Estimates, from a fitted model

# ML-estimated thermal conductivity λ [W/(cm K)]; ML-estimated tensile modulus [GPa]; ML-estimated enthalpy of formation from the elements [eV/atom]; ML-estimated modulus of compression [GPa]
Ca8Sn3Ge: 0.0096, 49.2, -0.72, 35.8
Zn0.84Be0.0384Hg0.0016Mg0.12Se: 0.0333, 71, -0.92, 64
LiLu0.34Y0.66F4: 0.0431, 93, -4.05, 84
SrMg2ScSbP2: 0.0236, 94, -1.08, 54
Cl8Sn3Ge: 0.0068, 22.0, -1.06, 21.7
IrAgO2: 0.117, 109, -0.55, 169
Gd2.98Pb0.02Fe5O12: 0.0449, 182, -2.54, 157
Ca0.0435Ni0.11Mo0.8265PFe1.02: 0.0475, 302, -0.54, 214
Ag1.99S0.98O0.02: 0.00388, 35.6, -0.11, 68
Cs2AgAu3I8: 0.00240, 13.3, -0.59, 10.7
Ca2LuNbS6: 0.0125, 87, -1.90, 67
Ca15SbAgSe12S5: 0.0138, 70, -2.01, 51
Ca2.8Er1.2Bi3: 0.0138, 64, -0.99, 43.5
CaZnBi2: 0.177, 55, -0.50, 41.8
Zr10CrSn5: 0.0411, 145, -0.62, 108
BaCr2S4: 0.0180, 86, -1.38, 67
Er1.94Sc0.06Si2O7: 0.0432, 183, -3.59, 161
Mg2Ge0.5Si0.5: 0.0409, 107, -0.30, 54
LiY0.25Lu0.75F4: 0.0381, 91, -4.03, 85
Ca4ErAl3O10: 0.0214, 154, -3.49, 122
InI9O30: 0.0238, 47.5, -0.35, 31.9
HfLi2SeO6: 0.0327, 187, -2.23, 119
Ca6Ag3PIr3O16: 0.0194, 100, -2.04, 121
Cd0.7Hg0.3Te: 0.0117, 38.7, -0.40, 40.1